Q: What does ML-r²SCAN give for monoclinic In2LuHo9O18 (No. 4)?
A: The maximum e31,f of a clamped film is 0.109 C/m².

Q: What does ML-r²SCAN give for monoclinic Si2Ge3Se10 (No. 8)?
A: The maximum e31,f of a clamped film is 0.094 C/m².

Task: estimate the ML-r²SCAN+rVV10 and r²SCAN result for orthorhombic germanium selenide (GeSe) (No. 36).
Answer: maximum e31,f of a clamped film 0.89 C/m²

Q: What does ML-r²SCAN give for Mg2ZnP2 (P3m1)?
A: The maximum e31,f of a clamped film is 1.24 C/m².